Within ML-PBEsol, InTaFe2 (space group R3) is found to have a resistivity at 300 K of 118 μΩ cm.
Within ML-PBEsol, Fe7Co (space group Im-3m) is found to have a resistivity at 300 K of 7 μΩ cm.